Estimates, from a fitted model

For CsSrAsS4: ML-estimated direct energy gap ≈ 2.96 eV